According to ML-HSE06 with spin–orbit coupling, the interface of In$_{0.5}$Al$_{0.5}$As$_{0.875}$Sb$_{0.125}$ with In$_{0.0625}$Al$_{0.9375}$As$_{0.75}$Sb$_{0.25}$, pseudomorphic on GaSb(001) (remark: this method failed a lab check) has a conduction band offset of In$_{0.0625}$Al$_{0.9375}$As$_{0.75}$Sb$_{0.25}$ with respect to In$_{0.5}$Al$_{0.5}$As$_{0.875}$Sb$_{0.125}$ of 0.36 eV. According to ML-HSE06 with spin–orbit coupling, the interface of GaAs$_{0.4375}$P$_{0.5625}$ with Al$_{0.0625}$Ga$_{0.9375}$P, pseudomorphic on Al$_{0.6875}$Ga$_{0.3125}$P(110) (remark: this method failed a lab check) has a conduction band offset of Al$_{0.0625}$Ga$_{0.9375}$P with respect to GaAs$_{0.4375}$P$_{0.5625}$ of 0.02 eV. At the ML-HSE06 with spin–orbit coupling level, the interface of GaP with GaAs$_{0.3125}$P$_{0.6875}$, pseudomorphic on GaAs$_{0.3125}$P$_{0.6875}$(001) (remark: this method failed a lab check) shows a conduction band offset of GaAs$_{0.3125}$P$_{0.6875}$ with respect to GaP of 0.15 eV. At the ML-HSE06 with spin–orbit coupling level, the interface of In$_{0.25}$Ga$_{0.75}$As$_{0.8125}$Sb$_{0.1875}$ with In$_{0.3125}$Al$_{0.1875}$Ga$_{0.5}$P, pseudomorphic on GaAs(110) (remark: this method failed a lab check) shows a conduction band offset of In$_{0.3125}$Al$_{0.1875}$Ga$_{0.5}$P with respect to In$_{0.25}$Ga$_{0.75}$As$_{0.8125}$Sb$_{0.1875}$ of 0.45 eV. According to ML-HSE06 with spin–orbit coupling, the interface of In$_{0.25}$Ga$_{0.75}$P with Si$_{0.5625}$Ge$_{0.4375}$, pseudomorphic on GaAs(001) (remark: this method failed a lab check) has a conduction band offset of Si$_{0.5625}$Ge$_{0.4375}$ with respect to In$_{0.25}$Ga$_{0.75}$P of -0.48 eV. At the ML-HSE06 with spin–orbit coupling level, the interface of In$_{0.25}$Ga$_{0.75}$As with ZnSe, pseudomorphic on In$_{0.25}$Ga$_{0.75}$As(001) (remark: this method failed a lab check) shows a conduction band offset of ZnSe with respect to In$_{0.25}$Ga$_{0.75}$As of 0.43 eV. According to ML-HSE06 with spin–orbit coupling, the interface of GaAs with In$_{0.6875}$Ga$_{0.3125}$As, pseudomorphic on In$_{0.375}$Al$_{0.625}$As(001) (remark: this method failed a lab check) has a conduction band offset of In$_{0.6875}$Ga$_{0.3125}$As with respect to GaAs of -0.39 eV. At the ML-HSE06 with spin–orbit coupling level, In0.25Al0.6875Ga0.0625As/Al0.8125Ga0.1875As on InAs0.9375P0.0625(001) (remark: this method failed a lab check) shows a conduction band offset of Al$_{0.8125}$Ga$_{0.1875}$As with respect to In$_{0.25}$Al$_{0.6875}$Ga$_{0.0625}$As of -0.04 eV. According to ML-HSE06 with spin–orbit coupling, the interface of AlSb with ZnS$_{0.3125}$Te$_{0.6875}$, pseudomorphic on InAs(001) (remark: this method failed a lab check) has a conduction band offset of ZnS$_{0.3125}$Te$_{0.6875}$ with respect to AlSb of -0.41 eV. At the ML-HSE06 with spin–orbit coupling level, the interface of Si$_{0.0625}$Ge$_{0.9375}$ with In$_{0.875}$Al$_{0.125}$As, pseudomorphic on Ge(110) (remark: this method failed a lab check) shows a conduction band offset of In$_{0.875}$Al$_{0.125}$As with respect to Si$_{0.0625}$Ge$_{0.9375}$ of -0.34 eV. According to ML-HSE06 with spin–orbit coupling, the interface of AlAs$_{0.75}$Sb$_{0.25}$ with Al$_{0.6875}$Ga$_{0.3125}$As$_{0.625}$Sb$_{0.375}$, pseudomorphic on InP(001) (remark: this method failed a lab check) has a conduction band offset of Al$_{0.6875}$Ga$_{0.3125}$As$_{0.625}$Sb$_{0.375}$ with respect to AlAs$_{0.75}$Sb$_{0.25}$ of 0.26 eV. According to ML-HSE06 with spin–orbit coupling, the interface of Si$_{0.5625}$Ge$_{0.4375}$ with Si$_{0.25}$Ge$_{0.75}$, pseudomorphic on Si(110) (remark: this method failed a lab check) has a conduction band offset of Si$_{0.25}$Ge$_{0.75}$ with respect to Si$_{0.5625}$Ge$_{0.4375}$ of 0.03 eV. According to ML-HSE06 with spin–orbit coupling, the interface of AlP$_{0.3125}$Sb$_{0.6875}$ with MgSe$_{0.875}$Te$_{0.125}$, pseudomorphic on InP(001) (remark: this method failed a lab check) has a conduction band offset of MgSe$_{0.875}$Te$_{0.125}$ with respect to AlP$_{0.3125}$Sb$_{0.6875}$ of 0.00 eV. According to ML-HSE06 with spin–orbit coupling, GaAs0.1875Sb0.8125/ZnSe0.9375Te0.0625 on GaAs(001) (remark: this method failed a lab check) has a conduction band offset of ZnSe$_{0.9375}$Te$_{0.0625}$ with respect to GaAs$_{0.1875}$Sb$_{0.8125}$ of -0.06 eV. According to ML-HSE06 with spin–orbit coupling, Si0.6875Ge0.3125/Al0.125Ga0.875As0.75P0.25 on GaAs(001) (remark: this method failed a lab check) has a conduction band offset of Al$_{0.125}$Ga$_{0.875}$As$_{0.75}$P$_{0.25}$ with respect to Si$_{0.6875}$Ge$_{0.3125}$ of 0.57 eV. According to ML-HSE06 with spin–orbit coupling, the interface of In$_{0.25}$Ga$_{0.75}$Sb with AlAs$_{0.3125}$Sb$_{0.6875}$, pseudomorphic on In$_{0.85}$Ga$_{0.15}$As(110) (remark: this method failed a lab check) has a conduction band offset of AlAs$_{0.3125}$Sb$_{0.6875}$ with respect to In$_{0.25}$Ga$_{0.75}$Sb of 0.29 eV. At the ML-HSE06 with spin–orbit coupling level, the interface of Hg$_{0.3125}$Zn$_{0.6875}$Se$_{0.375}$Te$_{0.625}$ with In$_{0.1875}$Ga$_{0.8125}$Sb, pseudomorphic on CdTe(001) (remark: this method failed a lab check) shows a conduction band offset of In$_{0.1875}$Ga$_{0.8125}$Sb with respect to Hg$_{0.3125}$Zn$_{0.6875}$Se$_{0.375}$Te$_{0.625}$ of 0.03 eV. At the ML-HSE06 with spin–orbit coupling level, the interface of In$_{0.6875}$Al$_{0.1875}$Ga$_{0.125}$As with In$_{0.1875}$Ga$_{0.8125}$Sb, pseudomorphic on In$_{0.75}$Al$_{0.25}$As(001) (remark: this method failed a lab check) shows a conduction band offset of In$_{0.1875}$Ga$_{0.8125}$Sb with respect to In$_{0.6875}$Al$_{0.1875}$Ga$_{0.125}$As of 0.65 eV. At the ML-HSE06 with spin–orbit coupling level, the interface of In$_{0.1875}$Ga$_{0.8125}$P with GaAs$_{0.9375}$P$_{0.0625}$, pseudomorphic on GaSb(001) (remark: this method failed a lab check) shows a conduction band offset of GaAs$_{0.9375}$P$_{0.0625}$ with respect to In$_{0.1875}$Ga$_{0.8125}$P of -0.21 eV. At the ML-HSE06 with spin–orbit coupling level, the interface of In$_{0.5}$Al$_{0.5}$As with AlSb, pseudomorphic on In$_{0.75}$Ga$_{0.25}$As(001) (remark: this method failed a lab check) shows a conduction band offset of AlSb with respect to In$_{0.5}$Al$_{0.5}$As of 0.56 eV. At the ML-HSE06 with spin–orbit coupling level, the interface of AlAs$_{0.875}$Sb$_{0.125}$ with In$_{0.5}$Al$_{0.3125}$Ga$_{0.1875}$P, pseudomorphic on InP(001) (remark: this method failed a lab check) shows a conduction band offset of In$_{0.5}$Al$_{0.3125}$Ga$_{0.1875}$P with respect to AlAs$_{0.875}$Sb$_{0.125}$ of 0.04 eV. At the ML-HSE06 with spin–orbit coupling level, the interface of Si$_{0.59375}$Ge$_{0.40625}$ with Si$_{0.84375}$Ge$_{0.125}$Sn$_{0.03125}$, pseudomorphic on Si(001) (remark: this method failed a lab check) shows a conduction band offset of Si$_{0.84375}$Ge$_{0.125}$Sn$_{0.03125}$ with respect to Si$_{0.59375}$Ge$_{0.40625}$ of -0.12 eV. According to ML-HSE06 with spin–orbit coupling, the interface of Al$_{0.5625}$Ga$_{0.4375}$As with InAs$_{0.9375}$Sb$_{0.0625}$, pseudomorphic on InP(001) (remark: this method failed a lab check) has a conduction band offset of InAs$_{0.9375}$Sb$_{0.0625}$ with respect to Al$_{0.5625}$Ga$_{0.4375}$As of -0.91 eV. At the ML-HSE06 with spin–orbit coupling level, the interface of In$_{0.625}$Ga$_{0.375}$P with In$_{0.125}$Ga$_{0.875}$P, pseudomorphic on GaAs(001) (remark: this method failed a lab check) shows a conduction band offset of In$_{0.125}$Ga$_{0.875}$P with respect to In$_{0.625}$Ga$_{0.375}$P of 0.11 eV.